A fitted model's guesses.

[ML-DFT (r2SCAN)] LaNi5Pt2(011) slab [No. 71]: surface energy per unit area = 1.76 J/m²
[ML-RPBE] CuZn2O3(010) slab [No. 9]: energy of hydrogen adsorption with the revised Perdew–Burke–Ernzerhof (RPBE) functional = -0.65 eV
[ML-HSE06 + SOC] In0.25Al0.75Sb/Ga0.875Al0.125P on GaSb(001) (remark: this method failed a lab check): valence-band offset (In0.25Al0.75Sb minus Ga0.875Al0.125P) = 0.27 eV
[ML-DFT (r2SCAN)] CsLaNb2O7 [Pmc21]: E_f = -3.11 eV/atom
[ML-r²SCAN with HSE06 band edges] BaAu2O4 [No. 88], N substitutional on O (N(O)) (remark: further charges may be stable): acceptor ionization energy (0/−) = 2.48 eV
[ML-DFT (r2SCAN)] NiGe3 [No. 4], Ge–Ni antisite pair, charge: 0: antisite pair formation energy (nearby sites) = 1.84 eV
[ML-r²SCAN and HSE06] Th(CO3)2 [No. 15]: ion-clamped dielectric constant = 2.96
[ML-HSE06 + SOC] Al0.9375Ga0.0625As0.375Sb0.625/AlGaSb (Al content 75%) heterojunction grown on InAs(001) (remark: this method failed a lab check): conduction-band offset (Al0.75Ga0.25Sb minus Al0.9375Ga0.0625As0.375Sb0.625) = 0.23 eV
[ML-r²SCAN+rVV10] cubic calcium selenide (100) deposited on tetragonal tin dioxide (100), fit 3 (remark: this method failed a lab check): work of separation = 0.64 J/m²
[ML-r²SCAN and r²SCAN+rVV10] CaBi2S4 [No. 62]: ion-clamped dielectric constant = 9.1
[ML-DFT (r2SCAN)] Ca2BiGe [No. 11]: free-carrier plasma frequency = 2.79 eV
[ML-DFT (r2SCAN)] SrBiGaTiO6 [No. 6]: E_f = -2.54 eV/atom